ML estimates (not first-principles results).

Ca$_{11}$In$_4$Ge$_9$Pd$_9$Au (P$\bar{4}$m2, #115) by ML-r2SCAN => lowest unscreened intraband plasma energy over electric-field directions 1.92 eV
Ca$_2$Gd$_2$NiMnO$_8$ (Cm, #8) by ML-r2SCAN+U => c-axis hole mass m$_h$,c 0.83 mₑ
BeAg2SnSe2S2 (P-1) by ML-r2SCAN => Poisson's ratio σ 0.360
BaIrSnGe (P4/nmm, #129) by ML-r2SCAN => stiffness coefficient c$_{12}$ 52 GPa
As13H20Br2N4Ni (P-1) by ML-r2SCAN+rVV10 => energy offset of the next same-spin conduction band 0.32 eV
C$_{13}$Br$_{13}$FN$_2$OS (P$\bar{1}$, #2) by ML-r2SCAN+rVV10 => splitting of the top two valence bands 0.045 eV
Sc2RhCrO6 (R3) by ML-r2SCAN+U => θ$_D$ 607 K
Rb$_2$CaHg$_2$O$_4$ (P$\bar{1}$, #2) by ML-r2SCAN shifted to the HSE06 gap => ideal solar cell efficiency for a 0.5 μm thick absorber with direct absorption only 0.7 %
Au$_2$Ga$_8$Sn (C2/m, #12) by ML-r2SCAN => predicted band gap in the presence of spin-orbit coupling 0.00 eV
Zr2Nb2Au (P4/mbm) by ML-r2SCAN => average imaginary part of the interband relative permittivity (800–2500 nm) 53.5
Mg3PdO2(AlO3)2 (C2/m), at 300 K by ML-r2SCAN => percentage of lattice thermal conductivity from wave-like tunnelling 1.4
NiRh$_5$Al$_6$ (Immm, #71) by ML-r2SCAN => optical dielectric constant (imaginary part, 633 nm) 12.4
Zr$_3$OGa (Cmcm, #63) by ML-r2SCAN (remark: probably metallic, and in good metals electrons carry most of the heat) => minimal lattice thermal conductivity (k$_{min}$) 1.06 W m-1 K-1
VCo$_2$ (P4$_2$/mnm, #136) by ML-r2SCAN => absolute value of the spin polarization at E$_F$ 35.5 %
MgAl$_7$Ga$_{16}$Co$_{55}$ (C2, #5) by ML-r2SCAN => spontaneous magnetization 1.068 T
Zn$_3$Ni$_2$ (Cmcm, #63) by ML-r2SCAN => net spin moment 0.000 μB per atom